At the ML-DFT (r2SCAN) level, Cu3P4IrPd4 (Pnma) shows an imaginary part of the interband dielectric function at 0.75 eV of 41.9. At the ML-DFT (r2SCAN) level, TiPdAg2 (P4mm) shows an imaginary part of the interband dielectric function at 0.75 eV of 47.4.